## BeCd2SeS2 (Cmc21)
ML-r2SCAN+rVV10 results
directionally averaged lattice thermal conductivity κl at room temperature for a monoisotopic composition (Peierls–Boltzmann equation, r2SCAN): 5.4 W/m-K

## Pt3SiO8 (P2/m), temperature: 300
ML-r²SCAN results
directionally averaged lattice thermal conductivity κl at room temperature for a monoisotopic composition (Peierls–Boltzmann equation, r2SCAN): 46 W/m-K

## Ag3AuIn2Al2Te8 (P-4), temperature: 300
ML-r2SCAN+rVV10 results
directionally averaged lattice thermal conductivity κl at room temperature for a monoisotopic composition (Peierls–Boltzmann equation, r2SCAN): 0.43 W/m-K

## ZrGaBi2Te6Pb4 (C2/m), at 300 K
ML-r²SCAN results
isotopically pure lattice thermal conductivity: 0.57 W/m-K

## Cs8Sr3PdBr6F12 (Pc), at 300 K
ML-r²SCAN results
isotopically pure lattice thermal conductivity: 0.41 W/m-K

## Ba2ZrSn4WO12 (Fm-3m), calculated at 300 K
ML-r²SCAN results
isotopically pure lattice thermal conductivity: 2.28 W/m-K

## Na4Ga4Ge12Si7 (P-43n), temperature: 300
ML-r²SCAN results
directionally averaged lattice thermal conductivity κl at room temperature for a monoisotopic composition (Peierls–Boltzmann equation, r2SCAN): 3.12 W/m-K

## BaFeTeCl6 (C2), calculated at 300 K
ML-r²SCAN results
isotopically pure lattice thermal conductivity: 0.56 W/m-K

## HgGaAlSe4 (I-4), calculated at 300 K
ML-r²SCAN results
isotopically pure lattice thermal conductivity: 2.09 W/m-K

## LiTi2Si3N7 (Cmc21)
ML-r²SCAN results
directionally averaged lattice thermal conductivity κl at room temperature for a monoisotopic composition (Peierls–Boltzmann equation, r2SCAN): 22.9 W/m-K

## MgCN2 (Pmc21)
ML-r²SCAN results
directionally averaged lattice thermal conductivity κl at room temperature for a monoisotopic composition (Peierls–Boltzmann equation, r2SCAN): 26.2 W/m-K

## BaCdSiS4 (Ama2), at 300 K
ML-r²SCAN results
isotopically pure lattice thermal conductivity: 1.60 W/m-K

## Ca7Mg7Sn4TeSe17 (Fd-3m)
ML-r2SCAN+rVV10 results
directionally averaged lattice thermal conductivity κl at room temperature for a monoisotopic composition (Peierls–Boltzmann equation, r2SCAN): 1.27 W/m-K

## SrLu2O4 (Pc), calculated at 300 K
ML-r²SCAN results
isotopically pure lattice thermal conductivity: 4.5 W/m-K

## Cd2Be2TeSe3 (C2)
ML-r2SCAN+rVV10 results
directionally averaged lattice thermal conductivity κl at room temperature for a monoisotopic composition (Peierls–Boltzmann equation, r2SCAN): 6.4 W/m-K

## Ca3Ga2N4 (C2/m), calculated at 300 K
ML-r²SCAN results
isotopically pure lattice thermal conductivity: 10.2 W/m-K